Surrogate-model predictions

| Compound | Method | Remark | W_sep [J/m^2] |
|---|---|---|---|
| B1 HoS (100)/cubic TiC (100) junction | surrogate r2SCAN+rVV10 | - | 1.4 |
| Cmme Pb2OClF(001) on P21/c TlAsS2(001) | surrogate r2SCAN+rVV10 | - | 0.28 |
| cubic SrTl (110)/monoclinic Sc₂Si₂O₇ (010) junction | surrogate r2SCAN+rVV10 | this method failed a lab check: work of separation | 1.06 |
| trigonal SrZn₂As₂ (0001)/orthorhombic V₂MoO₈ (010) junction | surrogate r2SCAN+rVV10 | - | 1.08 |
| hexagonal TiSe (101̄0)/bct In (001) junction | surrogate r2SCAN+rVV10 | - | 0.92 |
| oP₁₀-CrB₄ (101)/tetragonal Zr₃Ge (100) junction | surrogate r2SCAN+rVV10 | - | 3.78 |
| hexagonal NbAu₂ (101̄1)/scheelite-type CaWO₄ (101) junction | surrogate r2SCAN+rVV10 | this method failed a lab check: work of separation | 1.11 |
| cubic Fe (100)/hexagonal MgB₂ (101̄1) junction | surrogate r2SCAN+rVV10 | - | 3.98 |
| hexagonal ScB₂ (0001)/orthorhombic LaRh (001) junction | surrogate r2SCAN+rVV10 | - | 4.15 |
| monoclinic TaAs₂ (201̄)/hexagonal PrBr₃ (101̄0) junction | surrogate r2SCAN+rVV10 | this method failed a lab check: work of separation | 0.29 |
| orthorhombic HfSi₂ (010)/monoclinic MoTe₂ (001) junction | surrogate r2SCAN+rVV10 | - | 1.36 |
| rutile-type IrO₂ (110)/cubic LaMg (100) junction | surrogate r2SCAN+rVV10 | - | 4.85 |
| I4/mmm NbGa3(001) on Cmcm TaB(010) | surrogate r2SCAN+rVV10 | - | 4.41 |
| Mn5Si3-type Y₅Si₃ (101̄0)/tetragonal BaNb₄O₆ (100) junction | surrogate r2SCAN+rVV10 | - | 2.54 |
| tetragonal Sn (110)/tetragonal Sr₂TiO₄ (110) junction | surrogate r2SCAN+rVV10 | this method failed a lab check: work of separation | 0.63 |
| CrB-type TaB (111)/orthorhombic YF₃ (010) junction | surrogate r2SCAN+rVV10 | this method failed a lab check: work of separation | 0.77 |
| NaCl-type ThP (100)/pyrite CuS₂ (100) junction | surrogate r2SCAN+rVV10 | - | 1.89 |
| monoclinic ZrTe₃ (001)/cubic Ge (111) junction | surrogate r2SCAN+rVV10 | this method failed a lab check: work of separation | 0.67 |
| Bi(0001) on ZnO(11−20) (wurtzite structure) | surrogate r2SCAN+rVV10 | this method failed a lab check: a work of adhesion's change between two substrates | 0.53 |
| orthorhombic Ta₅B₆ (111)/tetragonal LaOCl (001) junction | surrogate r2SCAN+rVV10 | this method failed a lab check: work of separation | 0.72 |
| tetragonal Ti₅Se₄ (110)/monoclinic SrAl₄O₇ (100) junction | surrogate r2SCAN+rVV10 | this method failed a lab check: work of separation | 0.65 |
| cubic PrH₂ (111)/B2 PrCd (110) junction | surrogate r2SCAN+rVV10 | - | 1.33 |
| tetragonal MoO₂ (100)/B1 MgO (100) junction | surrogate r2SCAN+rVV10 | this method failed a lab check: work of separation | 0.7 |
| monoclinic MoTe₂ (001)/orthorhombic TiSi (001) junction | surrogate r2SCAN+rVV10 | - | 1.27 |
| Pnnm NiSb2(101) on Fm-3m Rh(111) | surrogate r2SCAN+rVV10 | - | 2.75 |
| hexagonal Ti (101̄0)/rhombohedral CsICl₂ (101̄1) junction | surrogate r2SCAN+rVV10 | this method failed a lab check: work of separation | 2.44 |
| Fm-3m MnS(100) on I4/mmm Ca4Sb2O(001) | surrogate r2SCAN+rVV10 | - | 0.61 |
| body-centered cubic Li (100)/hexagonal BaAgSb (101̄0) junction | surrogate r2SCAN+rVV10 | this method failed a lab check: work of separation | 0.78 |
| Ir (001)/α-silicon nitride-structured Si₃N₄ (0001) interface | surrogate r2SCAN+rVV10 | this method failed its lab check | 2.31 |
| hexagonal TaB₂ (101̄1)/hexagonal NiAs (101̄0) junction | surrogate r2SCAN+rVV10 | - | 1.79 |
| fcc Cu (111)/cubic LaCd (111) junction | surrogate r2SCAN+rVV10 | - | 2.24 |
| Ce(001) on SrO-ended SrTiO3(001) (cubic perovskite structure) | surrogate r2SCAN+rVV10 | this method failed a lab check: a work of adhesion's change between two substrates | 1.33 |